Machine-learning estimates, not calculations

Q: What does estimated r2SCAN+rVV10 give for cubic HoTl (110)/cubic KBr (110) (remark: this method failed a lab check: work of separation)?
A: The interfacial work of separation is 0.6 J m-2.

Task: estimate the estimated r2SCAN+rVV10 result for Pm-3m ThRh3(110) on P42/mnm MnO2(110) (remark: this method failed a lab check: work of separation).
Answer: interfacial work of separation 2.9 J m-2

Task: estimate the estimated r2SCAN+rVV10 result for cubic ScPtSb (110)/orthorhombic Ba5Sb4 (201).
Answer: interfacial work of separation 1.4 J m-2

Task: estimate the estimated r2SCAN+rVV10 result for tetragonal PdHg (101)/orthorhombic HfSi2 (021).
Answer: interfacial work of separation 2.3 J m-2

Task: estimate the estimated r2SCAN+rVV10 result for hexagonal WC (10-10)/PuBr3-type DyCl3 (001) (remark: this method failed a lab check: work of separation).
Answer: interfacial work of separation 0.2 J m-2

Q: What does estimated r2SCAN+rVV10 give for bcc Na (100)/cubic YSe (100)?
A: The interfacial work of separation is 0.4 J m-2.

Q: What does estimated r2SCAN+rVV10 give for monoclinic TaSb2 (10-1)/cubic PdCu3 (100)?
A: The interfacial work of separation is 2 J m-2.

Q: What does estimated r2SCAN+rVV10 give for β′-NbRu (101)/hexagonal ZrNi3 (0001)?
A: The interfacial work of separation is 4.6 J m-2.

Q: What does estimated r2SCAN+rVV10 give for Cmcm HfGe2(001) on P4/nmm WO3(001) (remark: this method failed a lab check: work of separation)?
A: The interfacial work of separation is 1 J m-2.

Task: estimate the estimated r2SCAN+rVV10 result for hexagonal MoC (10-10)/α-SrTa2O6 (100) (remark: this method failed a lab check: work of separation).
Answer: interfacial work of separation 0.8 J m-2

Q: What does estimated r2SCAN+rVV10 give for P63/mmc CuS(0001) on Pnma NiSi(011)?
A: The interfacial work of separation is 1.8 J m-2.

Q: What does estimated r2SCAN+rVV10 give for tetragonal Ta2B (211)/cubic ErNiSb (110) (remark: this method failed a lab check: work of separation)?
A: The interfacial work of separation is 3 J m-2.